* Bi12In19IrO48 in P1: ML-DFT-r2SCAN static permittivity 26.4
* Na2TlSb in Fm-3m: ML-r2SCAN and r2SCAN+rVV10 static permittivity 58.9
* BeLi2O2 in P2: ML-DFT-r2SCAN static permittivity 7.1
* BaSeTe in C2: ML-r2SCAN and r2SCAN+rVV10 static permittivity 15.7